InP/Al0.25Ga0.75As0.125Sb0.875 on InAs(110) by ML-HSE06 + SOC (remark: this method failed a lab check) => conduction-band offset (Al₀.₂₅Ga₀.₇₅As₀.₁₂₅Sb₀.₈₇₅ minus InP) 0.71 eV
scheelite-type SrZnF₄(001) with a tetragonal Co₂B(211) overlayer by ML-r2SCAN+rVV10 with HSE06 band edges (remark: this method failed a lab check) => electron barrier height 2.28 eV
Zn₀.₄₃₇₅Cd₀.₅Mg₀.₀₆₂₅S₀.₁₂₅Te₀.₈₇₅–InP heterointerface (substrate: GaSb(110)) by ML-HSE06 + SOC (remark: this method failed a lab check) => valence-band offset (Zn₀.₄₃₇₅Cd₀.₅Mg₀.₀₆₂₅S₀.₁₂₅Te₀.₈₇₅ minus InP) 0.16 eV
amorphous Sn oxynitride with 68% N by ML-r2SCAN+rVV10 (remark: a learned potential made the glass) => ρ 6.36 g/cm³
amorphous Hf48Si36La16 oxide by ML-r2SCAN with HSE06's shift (remark: a learned potential made the glass; this method failed a lab check) => predicted Tauc bandgap Eg 5.92 eV
calcium pyroniobate [P2₁], neutral calcium vacancy, Ca-rich conditions by ML-r²SCAN => ΔEf 10.04 eV
AsO₆RbU [C2/c] by ML-r²SCAN => modulus of rigidity (G) 16.4 GPa
glassy HfAlOxNy (Hf:Al = 79:21, O:N = 56:44) by ML-r2SCAN with HSE06's shift (remark: a learned potential made the glass; this method failed a lab check) => predicted Tauc bandgap Eg 3.47 eV
Ba₃Sb₂O₈(0001) [R3̄m] with an orthorhombic Ru₂Si(100) overlayer by ML-r2SCAN+rVV10 with HSE06 band edges (remark: this method failed a lab check) => electron barrier height 0.45 eV
HfSe₂Ta(0001) slab [P6̄m2] by ML-r2SCAN+rVV10 => surface energy 1.01 J/m²
C4H8CuSeO3W2 [P21/c] by ML-HSE => predicted bandgap energy 2.67 eV
silver telluride [P42₁2], neutral silver vacancy, Ag-rich conditions by ML-r2SCAN+rVV10 => ΔEf 0.24 eV
FeO₆Sc₃ [P3̄1c] by ML-r2SCAN+U => modulus of rigidity (G) 82 GPa
Al₂GeK₂P₄S₁₆ [P1̄] by ML-DD-r2SCANH with spin-orbit coupling => predicted bandgap energy 4.28 eV
In₀.₁₂₅Ga₀.₈₇₅As₀.₈₁₂₅Sb₀.₁₈₇₅–GaP₀.₃₇₅As₀.₆₂₅ heterointerface (substrate: Al₀.₂₅Ga₀.₇₅As(001)) by ML-HSE06 + SOC (remark: this method failed a lab check) => conduction-band offset (GaAs₀.₆₂₅P₀.₃₇₅ minus In₀.₁₂₅Ga₀.₈₇₅As₀.₈₁₂₅Sb₀.₁₈₇₅) 0.32 eV
Cu₃Ti₂ [P4/nmm], Cu_Ti + Ti_Cu antisite pair, charge: 0 by ML-r²SCAN => formation energy of a pair of neighbouring anti-site defects 1.65 eV
NaDyO2 [C2/c], O vacancy by ML-HSE (remark: further charges may be stable; 4f levels left out) => charge-state transition level (+1/0) referenced to the VBM 4.23 eV
glassy Sn₀.₄₄As₀.₁₅Te₀.₀₅S₀.₃₆ by ML-r2SCAN with HSE06's shift (remark: a learned potential made the glass; this method failed a lab check) => predicted Tauc bandgap Eg 0.58 eV
cubic SrO(100)/orthorhombic YF₃(010) by ML-r2SCAN+rVV10 with HSE06 band edges => valence-band offset (SrO minus YF₃) 4.88 eV
Co(0001)/VSi-terminated V₃Si(001) stack by ML-r2SCAN+rVV10 (remark: this method failed a lab check) => ideal work of separation 4.42 J/m²
PCl5 [C2/m] by ML-r2SCAN+rVV10 => hole effective mass mh* 3.9 mₑ
strontium selenite [P4₁], temperature: 300 by ML-r²SCAN => r2SCAN-BTE orientationally averaged lattice thermal conductivity at 300 K in the isotopically pure limit 1.15 W/(m K)
SrCa2Al6 [P6/mmm] by ML-r²SCAN => modulus of rigidity (G) 36.4 GPa
TiN(001)/CaSnO₃(001) stack by ML-r2SCAN+rVV10 with HSE06 band edges => electron barrier height 0.24 eV